Within ML-DFT (r2SCAN), Mn2PdRh3 (Pmc2_1, no. 26) is found to have a D(E_F) of 0.88 per eV per atom.
ReCo2Ir (Cmcm, no. 63) was studied in ML-DFT (r2SCAN), where its D(E_F) equals 0.68 per eV per atom.